Machine-learning estimates, not calculations

Crystal & Functional & Work of separation (WoS) [J/m^2] \\
\hline
cubic Cs$_2$PbCl$_6$(100) with a monoclinic BiVO$_4$(010) overlayer & estimated r2SCAN+rVV10 & 0.2 \\